Surrogate-model predictions

Calculations on zirconium-site silver next to the copper interstitial (Ag_Zr–Cu_i) in m-ZrO2 with ML-HSE06 (remark: shallow levels aren't counted) yield a charge-state transition level (0/−1) under the CBM of 3.58 eV.

With ML-HSE06, we obtain for zinc-site titanium next to the chromium interstitial (Ti_Zn–Cr_i) in Ga1 In1 O4 Zn1 in P2/m (ordered mixed crystal) (remark: shallow levels aren't counted) a charge-state transition level (+4/+3) under the CBM of 1.56 eV.

With ML-predicted HSE06, we obtain for hafnium-site iron next to an oxygen interstitial (Fe_Hf–O_i) in monoclinic HfO2 (remark: shallow levels aren't counted) a charge-state transition level (+1/0) under the CBM of 4.65 eV.

Calculations on Mn on Ga's site next to interstitial Co in zinc-blende GaAs in F-43m with ML-HSE06 (remark: shallow levels aren't counted) yield a charge-state transition level (+1/0) under the CBM of 1.28 eV.